Machine-learning estimates, not calculations

compound; functional; remark; work per unit area to separate the interface into two free surfaces [J m⁻²]
Ti₂GaN(0001) on top of Nb₃Ge(100); surrogate r²SCAN+rVV10; -; 4.4
LaCuOS(102) on top of MgSe(100); surrogate r²SCAN+rVV10; -; 1.08
hexagonal MoS₂(0001) on top of ZnGeAs₂(101); surrogate r²SCAN+rVV10; -; 0.23
Ni₂Ge(100) on top of V₆Si₅(010); surrogate r²SCAN+rVV10; -; 3.83
Zr(101̄1) on top of Sn(110); surrogate r²SCAN+rVV10; -; 2.85
Nb₃Au(110) on top of Nb₃Sn(110); surrogate r²SCAN+rVV10; -; 5.22
LaSe(100) on top of ZnGa₂Te₄(100); surrogate r²SCAN+rVV10; this method failed a lab check: work of separation; 0.91
InPO₄(011) on top of SmSF(001); surrogate r²SCAN+rVV10; -; 0.82
Ta(110) on top of cubic GaN(110); surrogate r²SCAN+rVV10; this method failed a lab check: work of separation; 3.87
In(001) on top of NaInSe₂(112̄0); surrogate r²SCAN+rVV10; this method failed a lab check: work of separation; 0.66
HfS₃(001) on top of trigonal SiO₂(011̄1); surrogate r²SCAN+rVV10; -; 0.18
Ir(100) on top of cubic LaAlO₃(100); surrogate r²SCAN+rVV10; this method failed a lab check: work of separation; 2.16